formula; space group; case; functional; result
Ta; Im-3m; dilute Sb solute; ML-DFT-r2SCAN; enthalpy of solution from the pure element -0.46 eV
single-layer HfS2 on a Mo(110) electrode; -; -; ML-r2SCAN+rVV10; unrelaxed work of adhesion 2.07 J m-2